ZnFeF5 (P21/c), (11-1) surface, from the bulk band edges / ML-r2SCAN / IP 9.14 eV
BaTi2(Ta2O7)2 (C2/c) / ML-r²SCAN+U and HSE06 / ε$_{inf}$ 4.51
MgTiSb2O8 (Cmm2) / ML-HSE06 / estimated band gap E$_g$ 3.48 eV
V$_2$AlC(10$\bar{1}$0) [P6$_3$/mmc]/SrMg$_2$As$_2$(0001) [P$\bar{3}$m1] contact / ML-r²SCAN+rVV10 with HSE06 band edges (remark: this method failed a lab check) / n-type Schottky barrier height 0.72 eV
I4/mmm TiAl3(001) on Fm-3m Mg2Si(110) / ML-r²SCAN+rVV10 (remark: this method failed a lab check) / work of separation 2.03 J m⁻²
ordered Ti$_{0.5}$Zr$_{0.5}$Pt (P4/mmm) / ML-r2SCAN / estimated band gap E$_g$ 0.00 eV
Al0.8125Ga0.1875As/AlAs0.6875P0.3125 on GaAs(110) / ML-HSE06+SOC (remark: this method failed a lab check) / valence band discontinuity ΔE$_v$ (positive if higher in Al$_{0.8125}$Ga$_{0.1875}$As) 0.22 eV
Cu$_3$Pd$_4$Bi$_2$Si$_2$ (P$\bar{3}$m1) / ML-r2SCAN / free-carrier plasma frequency 5.39 eV
W$_2$GaB$_6$ (P6/mmm) / ML-r2SCAN / estimated band gap E$_g$ 0.00 eV
LaMg$_2$ZnP$_3$ (P6$_3$/mmc), (21$\bar{3}$0)-oriented surface / ML-r2SCAN / IP 4.43 eV
amorphous Te$_{0.62}$Ge$_{0.25}$Ga$_{0.13}$ / an ML model of a learned potential / ρ$_{mass}$ 5.28 g/cm³
Ba$_2$Zn$_2$Se$_3$ (C2/m), evaluated at temperature T = 300 K / ML-r²SCAN+rVV10 / isotopically pure lattice thermal conductivity 1.37 W/mK
film of amorphous AlBN$_2$ on 4H-SiC / ML-r²SCAN with hybrid band edges (remark: a learned potential made the glass; this method failed a lab check) / ΔE$_c$ (AlBN$_2$ relative to 4H-SiC) 1.05 eV
Mo electrode on amorphous ZrO$_2$, with 4.5 O/nm² at the interface / ML-r2SCAN (remark: a learned potential made the glass) / work of separation with slabs frozen at the interface geometry 2.97 J m⁻²
Hg9Y2Ge4F24 (P-3) / ML-r²SCAN+D4 / formation energy -2.44 eV atom⁻¹
ScB$_2$ deposited on InGaAs$_2$(001) / ML-r2SCAN / interfacial energy 0.85 J m⁻²
amorphous Nb$_{0.34}$Al$_{0.32}$La$_{0.28}$Ti$_{0.06}$O$_{1.87}$ / ML-r²SCAN with HSE06's shift (remark: a learned potential made the glass; this method failed a lab check) / estimated optical band gap (Tauc) 4.54 eV
In0.25Ga0.75As/GaP on InP(001) / ML-HSE06+SOC (remark: this method failed a lab check) / conduction band discontinuity ΔE$_c$ (positive if higher in GaP) 0.29 eV
BaSi$_2$O$_5$ (C2/c), carbon substituting for oxygen (C$_{\mathrm{O}}$) / ML-HSE06 (remark: further charges may be stable) / (0/+) thermodynamic transition level above the valence band edge 3.11 eV
CoTi3I2 (Pm-3n) / ML-r2SCAN / estimated band gap E$_g$ 0.00 eV
CaSc4O7 (C2/c), (201) surface / ML-r2SCAN / surface energy 1.10 J m⁻²
amorphous Se$_{0.75}$Sb$_{0.18}$Ge$_{0.07}$ / ML-r²SCAN+D3 (remark: a learned potential made the glass) / estimated bandgap without tail states 1.23 eV
K5LaNp3InO14 (Im-3m) / ML-r²SCAN+U / formation energy -2.78 eV atom⁻¹
CaYAuZn (F$\bar{4}$3m), (111)-oriented surface / ML-r2SCAN / surface energy 0.95 J m⁻²
SbAu5Zn2 (Fmm2) / ML-r2SCAN / estimated band gap E$_g$ 0.00 eV
Ca2FeGe10Ir6Rh3 (P-4m2) / ML-PBEsol+SOC / resistivity ρ at 300 K 64 μΩ-cm
CuZnAlTe$_3$ (C222$_1$), temperature: 300 / ML-r2SCAN / direction-averaged phonon thermal conductivity of the isotopically pure crystal at 300 K from the Boltzmann transport equation with r2SCAN 10.3 W/mK
MgZr$_5$N$_6$ (C2/m), neutral vacancy on the nitrogen sublattice (V$_{\mathrm{N}}$), μ_N at the N-rich limit / ML-r2SCAN / defect formation enthalpy ΔH$_f$ 3.87 eV
Ag$_2$ZnSiTe$_3$S (Cm) / ML-r2SCAN / ε$_{inf}$ 8.6
film of Mg(0001) on Co2Si-type Ni$_2$Si(210) / ML-r²SCAN+rVV10 (remark: this method failed a lab check) / work of separation 2.41 J m⁻²
SbPS4 (P-1), O on P's site, in the growth that favours it most / ML-r²SCAN+rVV10 with HSE06 band edges (remark: further charges may be stable) / defect formation energy at mid-gap 1.67 eV
Fe$_5$Si$_3$ deposited on GaN(0001) / ML-r²SCAN with HSE06 band edges (remark: this method failed a lab check) / n-type Schottky barrier height 0.89 eV